Estimates, from a fitted model

Columns: ML-estimated Debye temperature [kelvins]; ML-estimated volume per atom [Å^3]; ML-estimated bulk modulus [GPa]; ML-estimated room-temperature thermal conductivity [W/mK]; ML-estimated enthalpy of formation ΔH_f [eV/atom]
CsSc2Se2 | 233 27.0 43 2.58 -1.55
CaCo0.4Cu1.86P1.6 | 349 15.24 90 4.75 -0.68
SrGa0.3Al0.7Ge | 278 25.1 50 11.0 -0.55
NiSSm | 313 18.02 90 10.6 -1.40
B3NZn | 731 9.03 150 15.2 -0.30
Pb0.4Ge0.5Se0.5Te0.6 | 151 28.7 34 0.50 -0.33
AsFSrZn (space group P4/nmm) | 324 19.32 62 2.31 -2.04
CFe2LuP (space group Cmcm) | 389 12.59 160 6.5 -0.64
ScNbSe5 (space group P21/m) | 224 22.9 44 2.04 -1.14
Zr0.9Nb0.1As1.4Se0.5 | 348 19.56 110 3.83 -1.07
Nb20.4Ru5.5Os0.2Ge3.9 | 407 16.60 220 13.2 -0.34
V5W6 | 351 14.86 250 85 -0.06
InPd2O | 213 14.28 140 18.6 -0.89